## MgAl2SiO6 (P-1)
ML-r2SCAN+U results
remark: without LO-TO splitting
highest phonon wavenumber at q = 0 (without LO–TO splitting): 1012 cm⁻¹

## SrMn(CrO4)2 (R-3, #148)
ML-r2SCAN+U results
remark: without LO-TO splitting
highest phonon wavenumber at q = 0 (without LO–TO splitting): 940 cm⁻¹

## MgMn2SnO6 (Immm, #71)
ML-r²SCAN results
remark: without LO-TO splitting
highest phonon wavenumber at q = 0 (without LO–TO splitting): 683 cm⁻¹

## Zn2AsI (Pnma, #62)
ML-r²SCAN results
remark: without LO-TO splitting
highest phonon wavenumber at q = 0 (without LO–TO splitting): 293 cm⁻¹

## BaSrSiO4 (P2_12_12_1, #19)
ML-r²SCAN results
remark: without LO-TO splitting
highest phonon wavenumber at q = 0 (without LO–TO splitting): 939 cm⁻¹

## BaHf4O9 (Pmmn)
ML-r²SCAN results
remark: without LO-TO splitting
highest phonon wavenumber at q = 0 (without LO–TO splitting): 800 cm⁻¹

## Ag2ScVTe4 (P-42m, #111)
ML-r2SCAN+rVV10 results
remark: without LO-TO splitting
highest phonon wavenumber at q = 0 (without LO–TO splitting): 260 cm⁻¹

## sodium permanganate (Pnma, #62)
ML-r²SCAN results
remark: without LO-TO splitting
highest phonon wavenumber at q = 0 (without LO–TO splitting): 1046 cm⁻¹

## Ba2IrNbO6 (Fm-3m, #225)
ML-r²SCAN results
remark: without LO-TO splitting
highest phonon wavenumber at q = 0 (without LO–TO splitting): 783 cm⁻¹

## Ta4Fe4Si7 (I4/mmm, #139)
ML-r²SCAN results
remark: without LO-TO splitting
highest phonon wavenumber at q = 0 (without LO–TO splitting): 491 cm⁻¹

## CsGaS2 (C2/c)
ML-r2SCAN+rVV10 results
remark: without LO-TO splitting
highest phonon wavenumber at q = 0 (without LO–TO splitting): 393 cm⁻¹

## strontium digermanide (P31m, #157)
ML-r²SCAN results
remark: without LO-TO splitting
highest phonon wavenumber at q = 0 (without LO–TO splitting): 224 cm⁻¹

## Cs2Ag6TeP3O11 (I-4, #82)
ML-r²SCAN results
remark: without LO-TO splitting
highest phonon wavenumber at q = 0 (without LO–TO splitting): 1075 cm⁻¹

## BaHoCuO3 (Cmcm, #63)
ML-r2SCAN+rVV10 results
remark: without LO-TO splitting
highest phonon wavenumber at q = 0 (without LO–TO splitting): 665 cm⁻¹

## LaInN2 (I-42d)
ML-HSE results
remark: without LO-TO splitting
highest phonon wavenumber at q = 0 (without LO–TO splitting): 591 cm⁻¹

## Sr2RuCl8 (C2/m, #12)
ML-r²SCAN results
remark: without LO-TO splitting
highest phonon wavenumber at q = 0 (without LO–TO splitting): 351 cm⁻¹

## SrFe2(BO3)2 (P21/m)
ML-r²SCAN results
remark: without LO-TO splitting
highest phonon wavenumber at q = 0 (without LO–TO splitting): 1302 cm⁻¹

## SrNd2MnTe5 (I4/mcm, #140)
ML-r²SCAN results
remark: without LO-TO splitting
highest phonon wavenumber at q = 0 (without LO–TO splitting): 227 cm⁻¹

## Sr2MgMoS6 (I4/m, #87)
ML-r²SCAN results
remark: without LO-TO splitting
highest phonon wavenumber at q = 0 (without LO–TO splitting): 422 cm⁻¹

## GdIr2B2 (Fddd, #70)
ML-r²SCAN results
remark: without LO-TO splitting
highest phonon wavenumber at q = 0 (without LO–TO splitting): 808 cm⁻¹

## Na2Ta3Bi7I4O17 (Cc)
ML-r²SCAN results
remark: without LO-TO splitting
highest phonon wavenumber at q = 0 (without LO–TO splitting): 829 cm⁻¹

## TeHfSe (Pca21)
ML-r²SCAN results
remark: without LO-TO splitting
highest phonon wavenumber at q = 0 (without LO–TO splitting): 204 cm⁻¹

## Cs16Li8Pd3O18 (Iba2, #45)
ML-r2SCAN+U results
remark: without LO-TO splitting
highest phonon wavenumber at q = 0 (without LO–TO splitting): 684 cm⁻¹

## Cs2Rb2Y8Ta2O19 (Pm, #6)
ML-r²SCAN results
remark: without LO-TO splitting
highest phonon wavenumber at q = 0 (without LO–TO splitting): 765 cm⁻¹

## Cd2Ge2AsP3 (C2, #5)
ML-r2SCANh results
remark: without LO-TO splitting
highest phonon wavenumber at q = 0 (without LO–TO splitting): 376 cm⁻¹

## CsZn2Ge3Ir10 (C2, #5)
ML-r²SCAN results
remark: without LO-TO splitting
highest phonon wavenumber at q = 0 (without LO–TO splitting): 288 cm⁻¹

## C6H14ClNO (P2_1, #4)
ML-HSE results
remark: without LO-TO splitting
highest phonon wavenumber at q = 0 (without LO–TO splitting): 3377 cm⁻¹

## Ga8SbAs7 (Cm, #8)
ML-r²SCAN results
remark: without LO-TO splitting
highest phonon wavenumber at q = 0 (without LO–TO splitting): 265 cm⁻¹

## Al3PTeSe2 (Cm, #8)
ML-r2SCAN+rVV10 results
remark: without LO-TO splitting
highest phonon wavenumber at q = 0 (without LO–TO splitting): 462 cm⁻¹

## rhenium nitride tetrachloride (I4, #79)
ML-r2SCAN+rVV10 results
remark: without LO-TO splitting
highest phonon wavenumber at q = 0 (without LO–TO splitting): 1059 cm⁻¹

## Cd14SnTe16 (I-42m, #121)
ML-r2SCAN+rVV10 results
remark: without LO-TO splitting
highest phonon wavenumber at q = 0 (without LO–TO splitting): 175 cm⁻¹

## Cs2SeF6 (P-3m1)
ML-r2SCANh results
remark: without LO-TO splitting
highest phonon wavenumber at q = 0 (without LO–TO splitting): 538 cm⁻¹